- AlRbNa2O4 (P2/m): ML-r²SCAN crystal binding energy relative to isolated atoms 4.17 eV per atom